Estimated by a model fitted to DFT

B$_{27}$-TiB(210) grown on cubic YZn(110) | ML-r2SCAN+rVV10 | W$_{sep}$: 2.74 J/m^2
Pnma Cr3C(010) on Im-3m V(110) | ML-r2SCAN+rVV10 | W$_{sep}$: 5.78 J/m^2
I41/a SrWO4(112) on P41212 TeO2(110) | ML-r2SCAN+rVV10 | W$_{sep}$: 0.63 J/m^2
perovskite calcium stannate (010) grown on cubic SrN$_{2}$O$_{6}$(100) | ML-r2SCAN+rVV10 | W$_{sep}$: 0.6 J/m^2
monoclinic tantalum triselenide (001) grown on CsCl-type SmRh(100) | ML-r2SCAN+rVV10 | W$_{sep}$: 2.35 J/m^2
C2/m MgV2O6(10-1) on P21/c CaTiSiO5(100) | ML-r2SCAN+rVV10 | W$_{sep}$: 1.23 J/m^2
AlB2-type ytterbium disilicide (11$\bar{2}$0) grown on tetragonal tin dioxide (110) | ML-r2SCAN+rVV10 (remark: this method failed a lab check: work of separation) | W$_{sep}$: 1.75 J/m^2
scandium(0001)–gallium nitride (10$\bar{1}$0) interface | ML-r2SCAN+rVV10 (remark: this method failed its lab check) | W$_{sep}$: 3.14 J/m^2
Pm-3m LaPd3(110) on R-3m Ba3Nb2O8(0001) | ML-r2SCAN+rVV10 (remark: this method failed a lab check: work of separation) | W$_{sep}$: 1.01 J/m^2
orthorhombic Li$_{2}$PdO$_{2}$(011) grown on trigonal SrMg$_{2}$N$_{2}$(0001) | ML-r2SCAN+rVV10 | W$_{sep}$: 0.93 J/m^2
hexagonal magnesium(10$\bar{1}$1) grown on trigonal germanium dioxide (10$\bar{1}$0) | ML-r2SCAN+rVV10 (remark: this method failed a lab check: work of separation) | W$_{sep}$: 3.18 J/m^2
orthorhombic scandium monogermanide (001) grown on tetragonal RbAgO(110) | ML-r2SCAN+rVV10 (remark: this method failed a lab check: work of separation) | W$_{sep}$: 1.32 J/m^2
I-42m V3S(101) on I4/mcm Mo5Si3(110) | ML-r2SCAN+rVV10 | W$_{sep}$: 3.8 J/m^2
ruthenium(0001)–B-terminated ditungsten boride (001) interface | ML-r2SCAN+rVV10 (remark: this method has passed no lab check, and failed one on pairs that react) | W$_{sep}$: 4.98 J/m^2
bcc sodium(100) grown on monoclinic yttrium disilicate (110) | ML-r2SCAN+rVV10 (remark: this method failed a lab check: work of separation) | W$_{sep}$: 0.5 J/m^2
tetragonal lanthanum copper oxyselenide (100) grown on monoclinic barium bismuthate (111) | ML-r2SCAN+rVV10 | W$_{sep}$: 1.31 J/m^2
orthorhombic osmium diphosphide (010) grown on orthorhombic dicesium trisulfide (110) | ML-r2SCAN+rVV10 | W$_{sep}$: 0.61 J/m^2
silver(001)–lithium carbonate (001) interface | ML-r2SCAN+rVV10 (remark: this method failed a lab check: a work of adhesion's change between two substrates) | W$_{sep}$: 0.41 J/m^2
cubic tantalum nitride (100) grown on bcc molybdenum(110) | ML-r2SCAN+rVV10 | W$_{sep}$: 4.01 J/m^2
Pm-3m RbAu(110) on P-1 Nb2Se9(001) | ML-r2SCAN+rVV10 | W$_{sep}$: 0.74 J/m^2
CrB-type nickel monoboride (110) grown on cubic strontium titanate (100) | ML-r2SCAN+rVV10 (remark: this method failed a lab check: work of separation) | W$_{sep}$: 1.67 J/m^2
cubic YPd$_{3}$(100) grown on hexagonal vanadium phosphide (10$\bar{1}$0) | ML-r2SCAN+rVV10 | W$_{sep}$: 3.07 J/m^2
cubic rhodium silicide (110) grown on hcp thallium(10$\bar{1}$0) | ML-r2SCAN+rVV10 | W$_{sep}$: 1.32 J/m^2
hexagonal ruthenium(10$\bar{1}$1) grown on hexagonal beryllium oxide (0001)A | ML-r2SCAN+rVV10 (remark: this method failed a lab check: work of separation) | W$_{sep}$: 2.06 J/m^2
zinc(0001)–cobalt disilicide (111) interface | ML-r2SCAN+rVV10 (remark: this method has passed no lab check, and failed one on pairs that react) | W$_{sep}$: 1.97 J/m^2
I41/amd Sn(110) on Pm-3m HoTl(100) | ML-r2SCAN+rVV10 | W$_{sep}$: 2.37 J/m^2
rhombohedral TlErS$_{2}$(0001) grown on cubic boron arsenide (111)B | ML-r2SCAN+rVV10 | W$_{sep}$: 0.3 J/m^2
orthorhombic SrCaSi(100) grown on cubic barium zirconate (100) | ML-r2SCAN+rVV10 | W$_{sep}$: 1.6 J/m^2
orthorhombic InGaN$_{2}$(100) [wurtzite (11-20)] grown on tetragonal copper aluminum disulfide (101) | ML-r2SCAN+rVV10 | W$_{sep}$: 1.28 J/m^2
P63/mmc Er(10-11) on P4/nmm Ta2Se(001) | ML-r2SCAN+rVV10 | W$_{sep}$: 1.75 J/m^2
trigonal Sb$_{2}$Te(0001) grown on cubic cesium hexafluorogermanate (111) | ML-r2SCAN+rVV10 (remark: this method failed a lab check: work of separation) | W$_{sep}$: 0.16 J/m^2
cubic yttrium dodecaboride (111) grown on cubic cadmium telluride (100) | ML-r2SCAN+rVV10 (remark: this method failed a lab check: work of separation) | W$_{sep}$: 1.37 J/m^2